According to ML-r²SCAN, Na2Mg2NiH8 in Pbam has a Fröhlich electron-phonon coupling parameter for holes of 3.12.
At the ML-r²SCAN level, Sc4RhCo3 in Pmmm shows a stiffness matrix element C13 of 62 GPa.
According to ML-r2SCAN with HSE06's shift, a-(CaO)0.86(ZrO2)0.07(SiO2)0.07 (remark: a learned potential made the glass; this method failed a lab check) has a refractive index (633 nm) of 1.842.
At the ML-r2SCAN shifted to the HSE06 gap level, CsGaTiO4 in I-4 shows a refractive index perpendicular to the c axis at 589 nm of 1.72.
According to ML-r2SCAN+rVV10, the LaTbS2Br2(010) surface in P2_1/c (from the bulk band edges) (remark: 4f levels left out) has an electron affinity of 4.06 eV.
According to ML-r2SCAN shifted to the HSE06 gap, Fr2KBiF6 in Fm-3m has a threshold energy for direct absorption of 10 per micrometer of 6.53 eV.
According to ML-r2SCAN+rVV10 with HSE06 band edges, the Ti2AlN (0001)/MgAl2O4 (110) interface (remark: this method failed a lab check) has a hole barrier height of 4.80 eV.
According to ML-r2SCAN+rVV10, AuO2Se2 in P21/m has an imaginary part of the dielectric constant due to interband transitions at 0.75 eV of 3.32.